Surrogate-model predictions

ML-estimated r2SCAN+rVV10 gives NaNO₃ (0001) (R3̄c) covered by Li (111) (Im3̄m) (remark: this method failed a lab check: work of separation) an interfacial work of separation of 2.29 J/m^2. ML-estimated r2SCAN+rVV10 predicts that Sn (101) (I4₁/amd) covered by HfTe₅ (010) (Cmcm) has an interfacial work of separation of 0.35 J/m^2. ML-estimated r2SCAN+rVV10 predicts that Pt (111) (Fm3̄m) covered by Ru₇B₃ (101̄0) (P6₃mc) has an interfacial work of separation of 4.23 J/m^2. ML-estimated r2SCAN+rVV10 gives GaN (110) (F4̄3m) covered by Ti₃SiC₂ (101̄2) (P6₃/mmc) (remark: this method failed a lab check: work of separation) an interfacial work of separation of 2.61 J/m^2. ML-estimated r2SCAN+rVV10 predicts that LaZn (100) (Pm3̄m) covered by YCo₅ (101̄0) (P6/mmm) has an interfacial work of separation of 3.6 J/m^2. ML-estimated r2SCAN+rVV10 gives Sc₂Si₂O₇ (110) (C2/m) covered by ZrC (100) (Fm3̄m) (remark: this method failed a lab check: work of separation) an interfacial work of separation of 1.48 J/m^2. ML-estimated r2SCAN+rVV10 gives KSnAs (101̄0) (P6₃mc) covered by Al (111) (Fm3̄m) (remark: this method failed a lab check: work of separation) an interfacial work of separation of 0.62 J/m^2. ML-estimated r2SCAN+rVV10 gives MoP₂ (010) (Cmc2₁) covered by FeRh (100) (Pm3̄m) an interfacial work of separation of 3.4 J/m^2. ML-estimated r2SCAN+rVV10 predicts that BaSrTi₂O₆ (100) (I4mm) [perovskite (110)] covered by YScO₃ (100) (Pnma) has an interfacial work of separation of 2.68 J/m^2. ML-estimated r2SCAN+rVV10 gives Pnma NiGe(101) on Fm-3m Ni(111) an interfacial work of separation of 3.77 J/m^2. ML-estimated r2SCAN+rVV10 predicts that YOF (011̄2) (R3̄m) covered by Ti₄O₅ (101) (I4/m) (remark: this method failed a lab check: work of separation) has an interfacial work of separation of 1.86 J/m^2. ML-estimated r2SCAN+rVV10 gives Tm₂O₂S (011̄1) (P3̄m1) covered by TiTc (100) (Pm3̄m) (remark: this method failed a lab check: work of separation) an interfacial work of separation of 2.23 J/m^2.